Rough figures, taken from calculations and perturbed at random

crystal, symmetry, case, method, remark, result
alpha-gallium nitride, -, substitutional manganese impurity at the gallium site paired with a substitutional cadmium impurity at the gallium site (Mn_Ga–Cd_Ga), approximate DFT-HSE06, -, complex binding energy for neutral defects (positive if bound) 1.23 eV
alpha-quartz SiO2, P3221, interstitial H next to interstitial H, approximate DFT-HSE06, -, complex binding energy for neutral defects (positive if bound) 4.92 eV
ferroelectric orthorhombic hafnia, -, oxygen self-interstitial paired with interstitial hydrogen (O_i–H_i), approximate DFT-HSE06, the host may rearrange around O_i(+2), complex binding energy for Fermi level at the host's own trapped hole's level (positive if bound) -0.68 eV
monoclinic zirconium dioxide, -, substitutional yttrium impurity at the zirconium site paired with a substitutional yttrium impurity at the zirconium site (Y_Zr–Y_Zr), approximate DFT-HSE06, the host may rearrange around Y_Zr–Y_Zr(+1); the host may rearrange around Y_Zr(+1), complex binding energy for (Y_Zr-Y_Zr)^{+1} from Y_Zr^{0} + Y_Zr^{+1} (positive if bound) 1.51 eV
carbon (C), "Fd-3m, no. 227", tin substitutional paired with an aluminum substitutional (Sn_C–Al_C), approximate DFT-HSE06, -, complex binding energy for (Al_C-Sn_C)^{+1} from Al_C^{+1} + Sn_C^{0} (positive if bound) 3.93 eV
A-lanthana, -, substitutional silicon impurity at the lanthanum site paired with a substitutional silicon impurity at the lanthanum site (Si_La–Si_La), approximate DFT-HSE06, -, complex binding energy for (Si_La-Si_La)^{0} from Si_La^{-1} + Si_La^{+1} (positive if bound) 0.5 eV
β-gallium(III) oxide, -, interstitial hydrogen paired with a substitutional indium impurity at the gallium site (H_i–In_Ga), approximate DFT-HSE06, -, complex binding energy for Fermi level at the host's own trapped hole's level (positive if bound) -0.25 eV
2H-tungsten diselenide, "P6_3/mmc, no. 194", tungsten vacancy defect paired with a substitutional nitrogen impurity at the selenium site (Vac_W–N_Se), approximate DFT-HSE06, N_Se–v_W(0) is lower with its parts further apart, complex binding energy for neutral defects (positive if bound) -0.34 eV